ML estimates for materials that may not exist (not simulated directly).

Compound  Symmetry  System  Method  Remark  Result
Cs2CI  I-42d  (110) slab  ML-r²SCAN  -  ionization energy 4.05 eV
amorphous germanium-silicon-tellurium-selenium (8 at.% Ge, 15 at.% Si, 24 at.% Te and 53 at.% Se)  -  -  ML-r2SCAN+rVV10  a learned potential made the glass  mass density 4.20 g/cm^3
bilayer WS2Br2  -  -  ML-r2SCAN+rVV10  this method failed a lab check  work of adhesion 0.231 J m-2
amorphous Hf62Mg28Y10 oxide  -  -  ML-r²SCAN  a learned potential made the glass  static dielectric constant ε0 17.5
Mo4AlS8  R3m  V_S, Δμ at the growth limit of lowest defect ΔHf  ML-r2SCAN+rVV10 with HSE06 band edges  further charges may be stable  defect formation energy at mid-gap 2.04 eV
NbCr2 in contact with SiGe(100)  -  -  ML-r2SCAN with HSE06 band edges  this method failed a lab check  electron injection barrier 0.59 eV
Hf  P6_3/mmc  dilute Ba dopant  ML-r²SCAN  -  solution energy E_sol (elemental solute reference) 3.07 eV
ZnThAsN  Pmmn  (001) slab, from the bulk band edges  ML-r²SCAN  -  ionization energy 4.36 eV